Formula & Space group & Case & Method & Remark & Result \\
\hline
RuB$_2$ on CdS(0001) & - & - & ML-r2SCAN meta-GGA & - & interface energy E$_{int}$ 1.43 J/m² \\
BaSrLuAlO6 & Cc & - & ML-HSE06 hybrid DFT & - & estimated band-gap energy 4.78 eV \\
Ca$_3$P$_{14}$ & No. 14 & P antisite on the Ca site, growth conditions giving the lowest defect formation energy & ML-r²SCAN+rVV10 with HSE06 band edges & further charges may be stable & defect formation energy at mid-gap 1.56 eV \\
RuAl(110) bonded to NbN(001) (rock salt structure) & - & - & ML-r²SCAN+rVV10 & this method failed a lab check & work of separation 2.94 J/m² \\
film of crystalline Cu$_3$Ni on HfO$_2$ & - & - & ML-r2SCAN meta-GGA & a learned potential made the glass & W$_{sep}$ (unrelaxed) 1.09 J/m² \\
ScZn on α-Ga$_2$O$_3$(0001) & - & - & ML-r²SCAN with HSE06 band edges & this method failed a lab check & Schottky barrier height for electrons -0.10 eV \\
amorphous SiO$_2$/HfO$_2$ with a mixed-oxide dipole layer (50% Ag, 50% Na) & - & - & ML-r2SCAN meta-GGA & a learned potential made the glass; this method failed a lab check; the HfO2 is largely crystalline & gate threshold voltage shift -1.297 V \\
CaCO$_3$ & No. 167 & - & ML-r2SCAN meta-GGA & without LO-TO splitting & highest Γ-point phonon frequency 1448 cm⁻¹ \\